Formula, Space group, Functional, Remark, Result
glassy Se₇₇Si₁₆As₇, -, ML-r2SCAN+rVV10, a learned potential made the glass, Young's modulus 12 GPa
Zr₄PtSnC₂, "P-6m2, #187", ML-DFT-r2SCAN, -, plasma frequency 3.8 eV